{"formula": "Rb2GeSe3", "sg": "C2/m", "case": "(10-1) surface", "xc": "ML-r2SCAN meta-GGA", "E_vac − E_VBM [eV]": 4.66}
{"formula": "MgxZn1−xO (x = 0.375)/AlxGa1−xN (x = 0.125) (substrate: AlN(0001))", "xc": "ML-HSE06+SOC", "remark": "this method failed a lab check", "conduction band offset (Al0.125Ga0.875N relative to Mg0.375Zn0.625O) [eV]": 0.03}